Estimates, from a fitted model

ML-estimated fundamental band gap [eV]
Ag₂In₂SiSe₅.₉₄O₀.₀₆ | 1.7
MnCl₂O₆ | 3.4
Co₇SiO₁₂ | 1.4
NaCuVO4 [P21/c] | 2.0
CsMgAs | 1.3
CdAg2Pt2S6 | 1.2
Sr₅Si₂P₆ | 1.6
CdNd2Pt3S10 | 1.3
Cs₀.₄₇Rb₀.₅₃SnI₃ [Pnma, no. 62] | 1.6
K3Ga3Si7Se20 | 2.8
BaZrSi2Se7 | 2.0
In₉.₃₅Bi₁₆.₆₅S₃₈ | 1.3
Sr1.8Cd0.2TiO3F2 | 3.4
CrMg₀.₉₆Zn₀.₀₄O₄ | 2.6
Li₂ZnSn₂Te₆ | 0.9
PrBiGa2O6 | 2.9